Values estimated by a neural network:

ML-r²SCAN run on orthorhombic Ca2FePd3 (Cmmm, orthorhombic), neutral Fe vacancy (V_Fe) finished: vacancy-induced Δμ_tot = 2.369 Bohr magnetons
ML-r²SCAN run on hexagonal As2BaGa3 (P6/mmm, hexagonal), neutral As vacancy (V_As) finished: vacancy-induced Δμ_tot = 0.002 Bohr magnetons
ML-r²SCAN run on monoclinic O4SbSc (P2/c, monoclinic), neutral O vacancy (V_O) finished: vacancy-induced Δμ_tot = -0.001 Bohr magnetons
ML-r²SCAN run on Na2BaHfW2O9 (P3m1), neutral O vacancy finished: vacancy-induced Δμ_tot = 0.013 Bohr magnetons
ML-r²SCAN run on tetragonal Al40Ge7Sc8W21 (P4/nmm, tetragonal), neutral Al vacancy (V_Al) finished: vacancy-induced Δμ_tot = 0.000 Bohr magnetons
ML-r²SCAN run on HfAsP (P4/nmm), neutral Hf vacancy finished: vacancy-induced Δμ_tot = -0.001 Bohr magnetons
ML-r²SCAN run on rhombohedral Mg7Mn3O13V3 (R3, rhombohedral), neutral O vacancy (Vac_O) finished: vacancy-induced Δμ_tot = -0.002 Bohr magnetons
ML-r²SCAN run on orthorhombic Ba6Pt (Cmcm, orthorhombic), neutral Ba vacancy (V_Ba) finished: vacancy-induced Δμ_tot = 0.013 Bohr magnetons
ML-r²SCAN run on Ta4TiC3 (P63/mmc), neutral C vacancy finished: vacancy-induced Δμ_tot = 0.000 Bohr magnetons
ML-r²SCAN run on MgFe3MoRu3O12 (C2), neutral O vacancy finished: vacancy-induced Δμ_tot = -0.008 Bohr magnetons
ML-r²SCAN run on triclinic Na2O7Si2Th (P-1, triclinic), neutral O vacancy (V_O) finished: vacancy-induced Δμ_tot = -0.001 Bohr magnetons
ML-r²SCAN run on orthorhombic LiRb3Si4 (Pnma, orthorhombic), neutral Li vacancy (V_Li) finished: vacancy-induced Δμ_tot = 0.681 Bohr magnetons
ML-r²SCAN run on tetragonal Ru4Tl6Y (I-42m, tetragonal), neutral Y vacancy (V_Y) finished: vacancy-induced Δμ_tot = 0.000 Bohr magnetons
ML-r²SCAN run on tetragonal tristrontium silicate (I4/mcm, tetragonal), neutral O vacancy (V_O) finished: vacancy-induced Δμ_tot = -0.001 Bohr magnetons
ML-r²SCAN run on cubic AgBa2CdO6 (Fm-3m, cubic), neutral O vacancy (V_O) finished: vacancy-induced Δμ_tot = 0.004 Bohr magnetons
ML-r²SCAN run on BaTi5Al7 (Imm2), neutral Al vacancy finished: vacancy-induced Δμ_tot = 0.054 Bohr magnetons